Estimates for ideal, clean interfaces

At the ML-estimated r²SCAN+rVV10 level, LaCu$_{2}$(10$\bar{1}$0) deposited on BaCu$_{2}$Se$_{2}$(001) (remark: this method failed a lab check: work of separation) shows a work of separation of 2.6 J/m2.
According to ML-estimated r²SCAN+rVV10, BaCu$_{2}$O$_{2}$(001) deposited on cubic cadmium sulfide (100) has a work of separation of 1.44 J/m2.
According to ML-estimated r²SCAN+rVV10, Pca21 ZrO2(110) on P-4m2 AlInP2(100) [zincblende (110)] has a work of separation of 1.74 J/m2.
At the ML-estimated r²SCAN+rVV10 level, P63/mmc LiO(0001) on R-3c LaAlO3(0001) shows a work of separation of 1.23 J/m2.
At the ML-estimated r²SCAN+rVV10 level, Fm-3m HfC(100) on P-3m1 SnSe2(0001) (remark: this method failed a lab check: work of separation) shows a work of separation of 0.87 J/m2.
According to ML-estimated r²SCAN+rVV10, P63/mmc V2AlC(0001) on I4/m XeIF7(001) (remark: this method failed a lab check: work of separation) has a work of separation of 3.92 J/m2.
According to ML-estimated r²SCAN+rVV10, MnIr(110) deposited on niobium disilicide (10$\bar{1}$1) has a work of separation of 3.99 J/m2.
According to ML-estimated r²SCAN+rVV10, Pa-3 PdAs2(111) on Pm-3m YZn(111) has a work of separation of 3.55 J/m2.